Properties predicted by machine learning for materials that may not exist (not calculations)

We ran ML-r2SCAN and HSE06 on Ba2CaCu2ZnO6 (P4/mmm) and found that its ε∞ is 4.43.

We ran ML-DFT-HSE06 on tetragonal Ca2TeF2 (No. 139) and found that its ε∞ is 4.38.

When rhombohedral NiGaNa6IO10 (No. 160) is calculated with ML-DFT-r2SCAN, the ε∞ is 3.65.

We ran ML-DFT-r2SCAN on monoclinic ZrLaO3 (No. 5) and found that its ε∞ is 8.1.

We ran ML-DFT-HSE06 on tetragonal Ag2La2C3O10 (No. 139) and found that its ε∞ is 3.15.

When orthorhombic V2Mg3O5 (No. 64) is calculated with ML-DFT-HSE06, the ε∞ is 3.98.

We ran ML-r2SCAN and r2SCAN+rVV10 on triclinic C6H7CdI2NO (No. 2) and found that its ε∞ is 3.33.

When CaRuF6 (P-1) is calculated with ML-DFT-HSE06, the ε∞ is 2.28.

We ran ML-DFT-r2SCAN on tetragonal SnBeO2 (No. 112) and found that its clamped-ion permittivity ε∞ computed with the r2SCAN functional is 5.57.

When monoclinic ordered K1.5Na0.5Zn6O7 (No. 6) is calculated with ML-DFT-r2SCAN, the ε∞ is 3.86.

When CaAgPO4 (Cmcm) is calculated with ML-r2SCANh, the ε∞ is 3.10.

We ran ML-DFT-r2SCAN on tetragonal ordered K0.5Rb0.5Zn4As3 (No. 123) and found that its clamped-ion permittivity ε∞ computed with the r2SCAN functional is 10.6.

We ran ML-DFT-r2SCAN on rhombohedral Ba7TiB6O18 (No. 148) and found that its clamped-ion permittivity ε∞ computed with the r2SCAN functional is 3.28.

When tetragonal GaSrLiTeO6 (No. 82) is calculated with ML-DFT-r2SCAN, the clamped-ion permittivity ε∞ computed with the r2SCAN functional is 3.64.

We ran ML-DFT-HSE06 on trigonal Ru3Sr6O14 (No. 143) and found that its ε∞ is 3.94.

We ran ML-DFT-HSE06 on Pb2Zr3S8 (C2/m) and found that its ε∞ is 7.99.

We ran ML-DFT-r2SCAN on monoclinic potassium tellurate (No. 14) and found that its clamped-ion permittivity ε∞ computed with the r2SCAN functional is 2.68.

We ran ML-r2SCAN+U and HSE06 on LiTi2O6 (C2/m) and found that its ε∞ is 4.23.

We ran ML-DFT-HSE06 on monoclinic chromium thiophosphate (No. 12) and found that its ε∞ is 6.27.

When trigonal Bi4Mg7LaSr2P3 (No. 164) is calculated with ML-r2SCAN and r2SCAN+rVV10, the ε∞ is 10.0.

When monoclinic MgSrSb2Te2O11 (No. 7) is calculated with ML-DFT-r2SCAN, the clamped-ion permittivity ε∞ computed with the r2SCAN functional is 4.04.

When CuC4N2H4Cl2 (C2/m) is calculated with ML-DFT-HSE06, the ε∞ is 3.30.

We ran ML-DFT-r2SCAN on tetragonal ZrMg2O4 (No. 95) and found that its clamped-ion permittivity ε∞ computed with the r2SCAN functional is 3.44.

When cubic Th3Y2La2Te12 (No. 198) is calculated with ML-r2SCAN and r2SCAN+rVV10, the ε∞ is 9.9.

We ran ML-DFT-HSE06 on orthorhombic SmSnO3F (No. 62) and found that its ε∞ is 3.36.

When rhombohedral Mo2Ga3Lu3O11 (No. 167) is calculated with ML-r2SCAN and PBEsol+U, the ε∞ is 4.84.

When orthorhombic Al2La2SrO7 (No. 47) is calculated with ML-DFT-HSE06, the ε∞ is 4.00.

When trigonal TaCs3Te4 (No. 164) is calculated with ML-r2SCAN+rVV10 and HSE06, the ε∞ is 4.28.

We ran ML-DFT-r2SCAN on Er(SeO3)Cl (Pnma) and found that its ε∞ is 3.16.

When monoclinic BeAg2SiSeS3 (No. 8) is calculated with ML-DFT-r2SCAN, the clamped-ion permittivity ε∞ computed with the r2SCAN functional is 6.11.

We ran ML-DFT-r2SCAN on triclinic AgAs2NbTe4 (No. 2) and found that its clamped-ion permittivity ε∞ computed with the r2SCAN functional is 19.7.

We ran ML-r2SCAN and r2SCAN+rVV10 on orthorhombic bismuth sulfobromide (No. 62) and found that its ε∞ is 7.48.